SiSbIr has an ML-estimated band gap E_g of 1.18 eV.